These calculated values have been blurred a little, so none is exact

theta-Al2O3, Hf replacing an Al atom by approximate HSE06 → location of ε(0/-1) above the valence band edge 5.45 eV
alpha-quartz SiO2 [P3221], nearest-neighbour configuration of an extra Li atom between lattice sites and substitutional S on the O site by approximate HSE06 (remark: S_O–Li_i(+1) is lower with its parts further apart; the host may rearrange around S_O–Li_i(-1)) → +1/-1 charge-state transition energy above the VBM 5.49 eV